Estimated by a model fitted to DFT

When tetragonal TiGa3(101) on cubic TbMg(111) is calculated with surrogate r2SCAN+rVV10, the work of separation is 2.79 J/m². When orthorhombic Ir2Si(001) on tetragonal MnIr(112) is calculated with surrogate r2SCAN+rVV10, the work of separation is 5.3 J/m².